Within ML-DFT-r2SCAN, Rb2MgH2F2 [I4/mmm, tetragonal] is found to have an E_CB2 − E_CB1 of 1.69 eV. Within ML-DFT-r2SCAN, Mg3AsN [Pm-3m, cubic] is found to have an E_CB2 − E_CB1 of 0.10 eV. Within ML-DFT-r2SCAN, LaLu2AlV2O11 [P-3m1, trigonal] is found to have an E_CB2 − E_CB1 of 0.05 eV. Cs2K2PtC2I2 [C2/m, monoclinic] was studied in ML-r²SCAN+rVV10, where its E_CB2 − E_CB1 equals 0.92 eV. Within ML-DFT-r2SCAN, CeMgTeMoO9 [P1, triclinic] is found to have an E_CB2 − E_CB1 of 0.06 eV. Within ML-r²SCAN+rVV10, Ra6As3I2Cl [P1, triclinic] is found to have an E_CB2 − E_CB1 of 0.44 eV. Within ML-DFT-r2SCAN, Sr4Mg7ZnAs4P4 [I4mm] is found to have an E_CB2 − E_CB1 of 0.17 eV. Within ML-r²SCAN+rVV10, PbSCl [C2/m, monoclinic] is found to have an E_CB2 − E_CB1 of 0.88 eV. Within ML-r²SCAN+rVV10, SrAl4Se7 [Pc, monoclinic] is found to have an E_CB2 − E_CB1 of 0.16 eV. Cu4H24C27O3F2 [P-1, triclinic] was studied in ML-r²SCAN+rVV10, where its E_CB2 − E_CB1 equals 0.10 eV. CoCs(SeO4)2 [C2/m, monoclinic] was studied in ML-DFT-r2SCAN, where its E_CB2 − E_CB1 equals 1.02 eV. Sr2Sc3C2Br4Cl [P-1, triclinic] was studied in ML-r²SCAN+rVV10, where its E_CB2 − E_CB1 equals 0.47 eV. KScSiO4 [Pnma, orthorhombic] was studied in ML-DFT-r2SCAN, where its E_CB2 − E_CB1 equals 0.03 eV. Within ML-r²SCAN+rVV10, Rb(SO3)F [P21/c, monoclinic] is found to have an E_CB2 − E_CB1 of 1.38 eV. Within ML-DFT-r2SCAN, ZnTiY2Se6 [Pm] is found to have an E_CB2 − E_CB1 of 0.07 eV. Within ML-DFT-r2SCAN, Sr2MoO5 [C2] is found to have an E_CB2 − E_CB1 of 0.16 eV. Within ML-r²SCAN+rVV10, CdCo4As4P8Se11 [R3m, rhombohedral] is found to have an E_CB2 − E_CB1 of 0.08 eV. BaNaNbS3 [Pc, monoclinic] was studied in ML-DFT-r2SCAN, where its E_CB2 − E_CB1 equals 0.14 eV. C6H14F4ZrY2O2 [C2/c, monoclinic] was studied in ML-r²SCAN+rVV10, where its E_CB2 − E_CB1 equals 0.01 eV. Within ML-r²SCAN+rVV10, C17H13BrSeIO [P-1] is found to have an E_CB2 − E_CB1 of 0.33 eV. Within ML-DFT-r2SCAN, Y4Al2O9 [P21/c] is found to have an E_CB2 − E_CB1 of 0.67 eV. Y3NbO4S3 [Pna21] was studied in ML-DFT-r2SCAN, where its E_CB2 − E_CB1 equals 0.00 eV. Within ML-DFT-r2SCAN, Fr2CuF4 [I4/mmm, tetragonal] is found to have an E_CB2 − E_CB1 of 3.25 eV. Within ML-r²SCAN+rVV10, BaZnSbTe4 [P21/c, monoclinic] is found to have an E_CB2 − E_CB1 of 0.01 eV.